Surrogate-model predictions

## trigonal Au$_2$Pt$_2$RuIrC [P$\bar{3}$m1, trigonal]
ML-r²SCAN results
plasma frequency: 5.7 eV